# Estimates from a network trained on simulations for possibly hypothetical materials

With ML-r²SCAN+rVV10, we obtain for Ba1 Na2 S2 (P-3m1) a conduction-band effective mass of 0.58 m_0.
With ML-r²SCAN+rVV10, we obtain for Cl4 Co1 H12 N2 Zn12 (P-1) a conduction-band effective mass of 1.46 m_0.
Calculations on B1 C4 Cl1 Li10 N2 O1 (I4/mmm) with ML-r²SCAN+rVV10 yield a conduction-band effective mass of 0.93 m_0.
With ML-r²SCAN, we obtain for Al2 Bi2 Hf1 Mg3 O11 (P-4) a conduction-band effective mass of 0.69 m_0.
With ML-r²SCAN, we obtain for ordered Hf0.5Zr0.5IrSi (Pm) a conduction-band effective mass of 0.71 m_0.
With ML-r²SCAN+rVV10, we obtain for Bi3 La1 Mg3 (R-3) a conduction-band effective mass of 0.64 m_0.
With ML-r²SCAN, we obtain for Ba2V2O7 (Cmcm) a conduction-band effective mass of 4.4 m_0.
Calculations on C6H18SGe2 (C2/c) with ML-r²SCAN+rVV10 yield a conduction-band effective mass of 0.81 m_0.
Calculations on H3 Li1 O6 Sn2 (P1) with ML-r²SCAN+rVV10 yield a conduction-band effective mass of 0.40 m_0.
With ML-r²SCAN+rVV10, we obtain for MgZnS2 (I-42d) a conduction-band effective mass of 0.250 m_0.
Calculations on Cl3 Cs1 Eu1 (Cmcm) with ML-r²SCAN+rVV10 yield a conduction-band effective mass of 0.50 m_0.
With ML-r²SCAN+U, we obtain for Mn2 O14 Sb3 Y3 (R-3m) a conduction-band effective mass of 0.41 m_0.
With ML-r²SCAN+rVV10, we obtain for Ga2 Ge1 Te4 (I-4) a conduction-band effective mass of 0.38 m_0.
With ML-r²SCAN, we obtain for F4 Li1 Rb1 Zn1 (P21/m) a conduction-band effective mass of 0.61 m_0.
With ML-r²SCAN, we obtain for O1 Se1 Sr1 Zn1 (Cmcm) a conduction-band effective mass of 0.252 m_0.
With ML-r²SCAN+rVV10, we obtain for B3 F2 H5 Mg5 O7 (P1) a conduction-band effective mass of 0.92 m_0.